Approximate values from a learned model (not first-principles results).

Calculations on P42/mnm TaO2(100) on Imma NiFe2O4(011) [spinel (111)] with ML-r²SCAN+rVV10 (remark: this method failed a lab check) yield a work of separation of 2.21 J/m².
With ML-r²SCAN+rVV10, we obtain for the TiAl(101) [P4/mmm]/YF₃(010) [Pnma] interface (remark: this method failed a lab check) a work of separation of 0.67 J/m².
With ML-r²SCAN+rVV10, we obtain for the MgAs₄(100) [P4₁2₁2]/Li₃Sb(110) [Fm3̄m] interface (remark: this method failed a lab check) a work of separation of 0.74 J/m².
Calculations on the Cs₂S(100) [Pnma]/GeTe(112̄0) [R3m] interface with ML-r²SCAN+rVV10 (remark: this method failed a lab check) yield a work of separation of 0.30 J/m².
Calculations on P42/mnm MgF2(110) on P-3m1 SrMg2Sb2(0001) with ML-r²SCAN+rVV10 (remark: this method failed a lab check) yield a work of separation of 0.54 J/m².
With ML-r²SCAN+rVV10, we obtain for the CaZrO₃(010) [Pnma]/FeSe₂(101) [Pnnm] interface (remark: this method failed a lab check) a work of separation of 0.82 J/m².
With ML-r²SCAN+rVV10, we obtain for the SiO₂(001) [P4₁2₁2]/AgCu₂PS₄(010) [Pmn2₁] interface (remark: this method failed a lab check) a work of separation of 1.01 J/m².
Calculations on the In(110) [I4/mmm]/TiN(100) [Fm3̄m] interface, coincidence cell 2 with ML-r²SCAN+rVV10 (remark: this method failed a lab check) yield a work of separation of 0.91 J/m².
Calculations on the KN₃(100) [I4/mcm]/Cu₂S(100) [P4₃2₁2] interface with ML-r²SCAN+rVV10 (remark: this method failed a lab check) yield a work of separation of 0.45 J/m².
Calculations on the PbS(100) [Fm3̄m]/FeSe₂(101) [Pnnm] interface with ML-r²SCAN+rVV10 (remark: this method failed a lab check) yield a work of separation of 0.53 J/m².
Calculations on the NbPd₃(112) [I4/mmm]/CuGaSe₂(110) [I4̄2d] interface, coincidence cell 2 with ML-r²SCAN+rVV10 (remark: this method failed a lab check) yield a work of separation of 1.88 J/m².
With ML-r²SCAN+rVV10, we obtain for the Li₃PO₄(101) [Pnma]/Si(110) [Fd3̄m] interface, coincidence cell 4 (remark: this method failed a lab check) a work of separation of 0.71 J/m².
Calculations on Pnma TiSi(001) on R-3m SrNiF6(11-20) with ML-r²SCAN+rVV10 (remark: this method failed a lab check) yield a work of separation of 3.70 J/m².
Calculations on the SiGe(110) [F4̄3m]/LaP(100) [Fm3̄m] interface with ML-r²SCAN+rVV10 (remark: this method failed a lab check) yield a work of separation of 1.14 J/m².
With ML-r²SCAN+rVV10, we obtain for the TaSb₂(201̄) [C2/m]/Mg(0001) [P6₃/mmc] interface (remark: this method failed a lab check) a work of separation of 1.39 J/m².
With ML-r²SCAN+rVV10, we obtain for the RuO₂(100) [P4₂/mnm]/ZrO₂(100) [P4₂/mnm] interface, coincidence cell 3 (remark: this method failed a lab check) a work of separation of 2.62 J/m².
With ML-r²SCAN+rVV10, we obtain for the CdF₂(110) [Fm3̄m]/Ga₂Se₃(010) [Cc] interface (remark: this method failed a lab check) a work of separation of 0.97 J/m².
With ML-r²SCAN+rVV10, we obtain for the BiGaO₃(001) [Pcca]/SiB₃(110) [Imma] interface (remark: this method failed a lab check) a work of separation of 2.09 J/m².
Calculations on the KInTe₂(110) [I4/mcm]/SnWO₄(010) [Pnna] interface with ML-r²SCAN+rVV10 (remark: this method failed a lab check) yield a work of separation of 0.39 J/m².
With ML-r²SCAN+rVV10, we obtain for the Zr(0001) [P6₃/mmc]/RbMnF₃(110) [Pm3̄m] interface (remark: this method failed a lab check) a work of separation of 1.56 J/m².
Calculations on the Pt(111) [Fm3̄m]/RhF₃(0001) [R3̄c] interface with ML-r²SCAN+rVV10 (remark: this method failed a lab check) yield a work of separation of 1.78 J/m².
With ML-r²SCAN+rVV10, we obtain for the KBiS₂(101̄4) [R3̄m]/CoAl₂O₄(100) [Fd3̄m] interface (remark: this method failed a lab check) a work of separation of 1.18 J/m².
Calculations on I4/mmm Ba2HfS4(001) on Fm-3m ScN(100) with ML-r²SCAN+rVV10 (remark: this method failed a lab check) yield a work of separation of 0.52 J/m².
With ML-r²SCAN+rVV10, we obtain for R-3c Ga2O3(01-12) on P63/mmc CuS(0001), fit 2 (remark: this method failed a lab check) a work of separation of 1.06 J/m².
Calculations on the VN(100) [Fm3̄m]/SiB₃(010) [Imma] interface with ML-r²SCAN+rVV10 (remark: this method failed a lab check) yield a work of separation of 1.87 J/m².
Calculations on the CaAgP(101̄0) [P6̄2m]/SrNb₄O₆(001) [P4/mmm] interface with ML-r²SCAN+rVV10 (remark: this method failed a lab check) yield a work of separation of 1.52 J/m².
Calculations on Fm-3m RbBr(110) on Pbam PbZrO3(001) with ML-r²SCAN+rVV10 (remark: this method failed a lab check) yield a work of separation of 0.55 J/m².
With ML-r²SCAN+rVV10, we obtain for the TaMoN(001) [P4/nmm]/CdO(100) [Fm3̄m] interface (remark: this method failed a lab check) a work of separation of 1.82 J/m².
Calculations on the CoS₂(100) [Pa3̄]/GeO₂(100) [P4₂/mnm] interface with ML-r²SCAN+rVV10 (remark: this method failed a lab check) yield a work of separation of 0.52 J/m².
With ML-r²SCAN+rVV10, we obtain for the IrO₂(110) [P4₂/mnm]/ZnF₂(110) [P4₂/mnm] interface (remark: this method failed a lab check) a work of separation of 1.65 J/m².
Calculations on the RuO₂(101) [P4₂/mnm]/YSi₂(103) [I4₁/amd] interface with ML-r²SCAN+rVV10 (remark: this method failed a lab check) yield a work of separation of 2.91 J/m².
With ML-r²SCAN+rVV10, we obtain for the Mg(0001) [P6₃/mmc]/Pd₂Ge(112̄1) [P6̄2m] interface (remark: this method failed a lab check) a work of separation of 2.24 J/m².